This document contains no calculations or measurements, only machine-learned estimates of what each named method would give. Some random noise has been added.

For the association energy (neutral defects, isolated defects minus complex) of substitutional carbon on the titanium site next to substitutional manganese on the titanium site in anatase TiO₂ (I4₁/amd, No. 141), ML-DFT-HSE06 yields 1.31 eV.
[ML-DFT-HSE06] The binding energy of the complex (neutral pair from neutral constituents, positive if bound) for P on N's site next to interstitial Nb in h-BN (P63/mmc) is 0.7 eV.
The value we adopt for the ML-DFT-HSE06 binding energy E$_b$ (neutral pair from neutral constituents, positive if bound) of the Co$_{\mathrm{N}}$–Al$_{\mathrm{Si}}$ center in sinoite (Si$_2$N$_2$O) is 0.9 eV.
Checked the ML-DFT-HSE06 binding energy (positive if they attract) (between neutral defects) for a tungsten interstitial defect paired with a silver interstitial defect in hafnium(IV) oxide (Pca2_1, orthorhombic) and got 0.4 eV.
ML-DFT-HSE06 puts the Eb (positive if bound) for neutral pair from neutral constituents for the Br_Te–Mo_i complex in CdTe at 0.3 eV.
The predicted binding energy (positive if they attract) (between neutral defects) for a vacancy of Sn next to interstitial Ru in alpha-SnO (P4/nmm), using ML-DFT-HSE06, is 1.3 eV.
In the ML-DFT-HSE06 description of a pair made of a substitutional arsenic impurity at the oxygen site and a substitutional cadmium impurity at the silicon site in quartz (O2Si) (P3221), the binding energy of the complex (> 0 is attractive) for neutral defects is 5.4 eV.
For the complex formed by a Co interstitial and an Ag interstitial in GaP (gallium phosphide), the Eb (neutral defects, positive if bound) expected from ML-DFT-HSE06 is about 1.0 eV.
For the E_b for neutral pair from neutral constituents (energy released on pairing) of Ti on In's site next to interstitial Pd in zinc-blende InP (F-43m), ML-DFT-HSE06 yields 0.58 eV.
Estimated binding energy (positive if they attract) (between neutral defects) for the H-Pd pair (H_i–Pd_i) in theta-Al2O3 (ML-DFT-HSE06): about 1.4 eV.
For reference, the ML-DFT-HSE06 binding energy E$_b$ (energy released on pairing) for neutral defects for the Sc–vacancy complex (ScIn–VO) in bixbyite In$_2$O$_3$ (Ia$\bar{3}$, no. 206) is 0.2 eV.
This section concerns the vacancy–Fe complex (V(O)–Fe(Al)) in corundum (Al2O3), whose complex binding energy (neutral defects, positive = bound) in ML-DFT-HSE06 is 1.0 eV.
